## NaSrMo2F10 [P-1, no. 2]
ML-r2SCAN+U results
volumetric mass density: 4.06 g/cm³

## Au4PCl [P-3, no. 147]
ML-r2SCAN+rVV10 results
volumetric mass density: 11.7 g/cm³

## Ca6NiCrO8 [Imm2, no. 44]
ML-r2SCAN+U results
volumetric mass density: 3.92 g/cm³

## TlLaAlI3 [P2_1/m, no. 11]
ML-r2SCAN+rVV10 results
volumetric mass density: 5.40 g/cm³

## CdInGe [P-1, no. 2]
ML-r2SCAN results
volumetric mass density: 6.85 g/cm³

## Ta15NbAlFe2C15 [P1]
ML-r2SCAN results
volumetric mass density: 13.2 g/cm³

## Cs2PaCl5F [I4mm]
ML-r2SCAN+rVV10 results
volumetric mass density: 4.00 g/cm³

## antimony phosphate [I4_1/amd, no. 141]
ML-PBE0 results
volumetric mass density: 4.46 g/cm³

## CaHgO2 [R-3m]
ML-r2SCAN results
volumetric mass density: 6.48 g/cm³

## Be5P4S6N6 [P-42_1c, no. 114]
ML-r2SCAN+rVV10 results
volumetric mass density: 2.69 g/cm³

## Y5Ru2Sn [I4/mcm, no. 140]
ML-r2SCAN results
volumetric mass density: 6.24 g/cm³

## ZrMoGe [Pmmn, no. 59]
ML-r2SCAN results
volumetric mass density: 8.17 g/cm³

## Sr2YMn2AlO7 [Ima2, no. 46]
ML-r2SCAN+U results
volumetric mass density: 4.81 g/cm³

## HfCu4Ag [F-43m, no. 216]
ML-r2SCAN results
volumetric mass density: 11.0 g/cm³

## ErTi5O4Te2 [P4/mmm]
ML-r2SCAN results
volumetric mass density: 6.16 g/cm³

## BaCu2GeSe4 [I222, no. 23]
ML-r2SCAN results
volumetric mass density: 5.21 g/cm³

## sodium heptafluoroniobate [C2/c, no. 15]
ML-r2SCAN results
volumetric mass density: 3.48 g/cm³

## Ru2WSi6 [C222, no. 21]
ML-r2SCAN results
volumetric mass density: 7.67 g/cm³

## Nb2WAu [P4/nmm, no. 129]
ML-r2SCAN results
volumetric mass density: 13.7 g/cm³

## Al23O50 [P-1, no. 2]
ML-r2SCAN results
volumetric mass density: 3.31 g/cm³

## Al2VS4 [R-3m, no. 166]
ML-r2SCAN+rVV10 results
volumetric mass density: 2.84 g/cm³

## Co8Se3Y13 [Pm, no. 6]
ML-r2SCAN results
volumetric mass density: 5.77 g/cm³

## double perovskite Ba2ErSbO6
ML-r2SCAN results
volumetric mass density: 7.39 g/cm³

## RhSe [Cmcm, no. 63]
ML-r2SCAN+rVV10 results
volumetric mass density: 8.15 g/cm³